Estimated by a model fitted to DFT

argutite (GeO$_2$), Si-Ti pair (Si$_{Ge}$–Ti$_{Ge}$) by ML-predicted HSE => pairing energy for Si$_{Ge}^{0}$ + Ti$_{Ge}^{0}$ → (Si$_{Ge}$-Ti$_{Ge}$)$^{0}$ (energy released on pairing) 0.03 eV
ZrSiO$_4$ (space group I4$_1$/amd, tetragonal), diffusion of interstitial Be, zircon-type, q = +2 by ML-estimated r²SCAN => migration barrier 0.38 eV
monoclinic HfO$_2$ (space group P2$_1$/c, monoclinic), B-Si pair (B$_{Hf}$–Si$_{O}$) by ML-predicted HSE (remark: shallow levels aren't counted) => (3+/5+) thermodynamic transition level above the valence band edge 2.04 eV
zinc-blende ZnSe, Ca-P pair (Ca$_{Zn}$–P$_{Se}$) by ML-estimated HSE (remark: shallow levels aren't counted) => (0/+) thermodynamic transition level above the valence band edge 0.34 eV